Estimated by a model fitted to DFT

Compound; System; Theory; Migration enthalpy [eV]
polar orthorhombic HfO2; Re(i) [+2]; surrogate r2SCAN; 2.9